Machine-learning estimates for materials that may not exist (not calculations)

ML-r2SCAN with HSE06's shift predicts that amorphous N87B13 oxynitride with 15% N (remark: a learned potential made the glass; this method failed a lab check) has an estimated Tauc gap of 4.21 eV. ML-r2SCAN with HSE06's shift predicts that melt-quenched amorphous Hf-Si-Al-O (cation ratio Hf:Si:Al = 73:17:10) (remark: a learned potential made the glass; this method failed a lab check) has an estimated Tauc gap of 5.67 eV. ML-r2SCAN with HSE06's shift gives melt-quenched amorphous Si15.9B10.7Zr10.3O52.4N10.7 (remark: a learned potential made the glass; this method failed a lab check) an estimated Tauc gap of 4.55 eV. ML-r2SCAN with HSE06's shift predicts that melt-quenched amorphous gallium-antimony-selenium (29 at.% Ga, 41 at.% Sb and 30 at.% Se) (remark: a learned potential made the glass; this method failed a lab check) has an estimated Tauc gap of 0.55 eV. ML-r2SCAN with HSE06's shift predicts that amorphous Mn48B32La20 oxide (remark: a learned potential made the glass; this method failed a lab check) has an estimated Tauc gap of 3.82 eV. ML-r2SCAN with HSE06's shift predicts that amorphous Ti55Ge36Al9 oxide (remark: a learned potential made the glass; this method failed a lab check) has an estimated Tauc gap of 4.30 eV. ML-r2SCAN with HSE06's shift gives melt-quenched amorphous silicon-tellurium-sulfur (33 at.% Si, 30 at.% Te and 37 at.% S) (remark: a learned potential made the glass; this method failed a lab check) an estimated Tauc gap of 1.75 eV. ML-r2SCAN with HSE06's shift gives amorphous B45Si25Na23Zr7 oxide (remark: a learned potential made the glass; this method failed a lab check) an estimated Tauc gap of 6.18 eV.